- tetragonal GaHf2 in I4/mcm: ML-r²SCAN plasma frequency 4.18 eV
- stannite InZn2CuSe4, Sn_In defect, in the growth environment that most promotes this defect: ML-r2SCAN with HSE06 band edges (remark: further charges may be stable) formation energy with Fermi level in mid gap 0.37 eV
- orthorhombic Zn4YSi2(010) in Cmmm: ML-r²SCAN work function 4.17 eV
- orthorhombic ordered CdSe0.5S0.5 in Pna2_1, neutral V_Cd defect, Cd-rich limit: ML-r2SCAN+rVV10 formation energy 3.93 eV
- columbium, dilute Sn solute: ML-r²SCAN heat of solution from its element -0.80 eV
- trigonal Ag4Cd3Rb3Cs2Br15 in P3: ML-r2SCAN+rVV10 mean electron effective mass 0.37 m_e
- LiHTaF7 in Cm: ML-r2SCAN+U shear modulus 11.6 GPa
- a-Li0.31La0.28P0.22Hf0.19O1.51: ML-r2SCAN+rVV10 (remark: a learned potential made the glass) Young's modulus 80 GPa
- Sc–CdSe(0001) interface: ML-r²SCAN interface energy -2.34 J/m²
- triclinic YRb6P3 in P1: ML-r2SCAN+rVV10 hole mass 4.6 m_e
- LaVO4(010) on top of AgLaOS(001): ML-r2SCAN+rVV10 with HSE06 band edges valence offset (film less substrate) -3.53 eV
- hexagonal ZnKAs in P-6m2: ML-r2SCAN+rVV10 (remark: without LO-TO splitting) highest zone-center phonon frequency 241 cm-1
- K2ZnGe4Ir3Se7 in P-1, (001) surface: ML-r2SCAN+D4 ionization energy 3.58 eV
- orthorhombic UPd3Rb2Se6 in Fmmm: ML-r²SCAN hole mass 4.0 m_e
- VH2–F-terminated diamond(001) interface: ML-r²SCAN interface energy -2.88 J/m²
- monoclinic scandium(III) fluoride(110) in C2/m: ML-r²SCAN surface energy 0.48 J/m2